Calculated results with some random noise added

According to approximate HSE, a defect pair of substitutional zirconium on the hafnium site and substitutional carbon on the oxygen site (ZrHf–CO) in o-HfO₂ (Pca2₁) (remark: the host may rearrange around C_O–Zr_Hf(+4); C_O–Zr_Hf(+4) may not be converged; the host may rearrange around C_O(+4)) has an association energy for C(O)⁺⁴ + Zr(Hf)⁰ → (C(O)-Zr(Hf))⁺⁴ (positive means attraction) of 0.21 eV.

At the approximate HSE level, a defect pair of substitutional titanium on the hafnium site and substitutional strontium on the hafnium site (TiHf–SrHf) in HfZrO₄ (Pc) (modeled as an ordered alloy) (remark: the host may rearrange around Sr_Hf–Ti_Hf(+1); a lower state of Sr_Hf–Ti_Hf(+1) may be missing; the host may rearrange around Sr_Hf(+1)) shows an association energy for Sr(Hf)⁺¹ + Ti(Hf)⁰ → (Sr(Hf)-Ti(Hf))⁺¹ (positive means attraction) of 0.85 eV.